Sr2CaS3 (space group P-3m1) by ML-r²SCAN+rVV10 → estimated min. direct gap (incl. SOC) 3.34 eV